Values estimated by a neural network for real and hypothetical materials (not calculations)

1T-TaSe2/single-layer ZrSe2 by ML-r2SCAN+rVV10 with HSE06 band edges (remark: this method failed a lab check) → n-type barrier height 0.26 eV
monolayer WSi2N4 on PtTe2 by ML-r2SCAN+rVV10 with HSE06 band edges (remark: this method failed a lab check) → n-type barrier height 1.36 eV
Pb (100)/single-layer TiS3 by ML-r2SCAN+rVV10 with HSE06 band edges (remark: this method failed a lab check) → n-type barrier height 0.20 eV
Al (100)/single-layer HfS2 by ML-r2SCAN+rVV10 with HSE06 band edges (remark: this method failed a lab check) → n-type barrier height 0.31 eV
Sn (100)/single-layer HfS2 by ML-r2SCAN+rVV10 with HSE06 band edges (remark: this method failed a lab check) → n-type barrier height 0.28 eV
Ag (100)/single-layer PbI2 by ML-r2SCAN+rVV10 with HSE06 band edges (remark: this method failed a lab check) → n-type barrier height -0.25 eV
TiTe2/single-layer PtS2 by ML-r2SCAN+rVV10 with HSE06 band edges (remark: this method failed a lab check) → n-type barrier height 0.79 eV
monolayer BiOBr on Ta(110) by ML-r2SCAN+rVV10 with HSE06 band edges (remark: this method failed a lab check) → n-type barrier height -0.63 eV
NbS2/single-layer SnS by ML-r2SCAN+rVV10 with HSE06 band edges (remark: this method failed a lab check) → n-type barrier height 1.88 eV
Tl (0001)/single-layer ZrSe3 by ML-r2SCAN+rVV10 with HSE06 band edges (remark: this method failed a lab check) → n-type barrier height 0.39 eV
ZrSiSe/single-layer SnO by ML-r2SCAN+rVV10 with HSE06 band edges (remark: this method failed a lab check) → n-type barrier height 2.33 eV
In (001)/single-layer ZrS2 by ML-r2SCAN+rVV10 with HSE06 band edges (remark: this method failed a lab check) → n-type barrier height 0.31 eV
monolayer Sb2Te3 on NiSi2(110) by ML-r2SCAN+rVV10 with HSE06 band edges (remark: this method failed a lab check) → n-type barrier height -0.12 eV
TiS2/single-layer SnSe2 by ML-r2SCAN+rVV10 with HSE06 band edges (remark: this method failed a lab check) → n-type barrier height 0.75 eV
RuO2 (110)/single-layer BiOCl by ML-r2SCAN+rVV10 with HSE06 band edges (remark: this method failed a lab check) → n-type barrier height 0.52 eV
Sb (01-12)/single-layer BiOBr by ML-r2SCAN+rVV10 with HSE06 band edges (remark: this method failed a lab check) → n-type barrier height -0.29 eV
Ru (0001)/single-layer WSi2N4 by ML-r2SCAN+rVV10 with HSE06 band edges (remark: this method failed a lab check) → n-type barrier height 0.99 eV
Pd (111)/single-layer HfSe2 by ML-r2SCAN+rVV10 with HSE06 band edges (remark: this method failed a lab check) → n-type barrier height 0.40 eV
Cd (0001)/single-layer PtS2 by ML-r2SCAN+rVV10 with HSE06 band edges (remark: this method failed a lab check) → n-type barrier height 0.62 eV
Cu (110)/single-layer ZrSe2 by ML-r2SCAN+rVV10 with HSE06 band edges (remark: this method failed a lab check) → n-type barrier height 0.24 eV
Cu (110)/single-layer WSe2 by ML-r2SCAN+rVV10 with HSE06 band edges (remark: this method failed a lab check) → n-type barrier height 0.63 eV
monolayer MoS2 on Pt3Sn(111) by ML-r2SCAN+rVV10 with HSE06 band edges (remark: this method failed a lab check) → n-type barrier height 0.69 eV
Mg (10-10)/single-layer α-In2Se3 (tetrahedral In down) by ML-r2SCAN+rVV10 with HSE06 band edges (remark: this method failed a lab check) → n-type barrier height 0.01 eV
Ru (0001)/single-layer Sb2Te3 by ML-r2SCAN+rVV10 with HSE06 band edges (remark: this method failed a lab check) → n-type barrier height -0.26 eV
Co (0001)/single-layer BiOCl by ML-r2SCAN+rVV10 with HSE06 band edges (remark: this method failed a lab check) → n-type barrier height -0.31 eV
TaS2/single-layer MoTe2 by ML-r2SCAN+rVV10 with HSE06 band edges (remark: this method failed a lab check) → n-type barrier height 1.43 eV
PdTe2/single-layer MoSi2N4 by ML-r2SCAN+rVV10 with HSE06 band edges (remark: this method failed a lab check) → n-type barrier height 1.09 eV
monolayer SnS on ZrSiS by ML-r2SCAN+rVV10 with HSE06 band edges (remark: this method failed a lab check) → n-type barrier height 1.63 eV
monolayer Bi2Te3 on ZrTe2 by ML-r2SCAN+rVV10 with HSE06 band edges (remark: this method failed a lab check) → n-type barrier height -0.07 eV
Tl (10-10)/single-layer WSSe (Se side down) by ML-r2SCAN+rVV10 with HSE06 band edges (remark: this method failed a lab check) → n-type barrier height 0.59 eV
Au (100)/single-layer BiOCl by ML-r2SCAN+rVV10 with HSE06 band edges (remark: this method failed a lab check) → n-type barrier height 0.00 eV
Pb (110)/single-layer MoTe2 by ML-r2SCAN+rVV10 with HSE06 band edges (remark: this method failed a lab check) → n-type barrier height 0.42 eV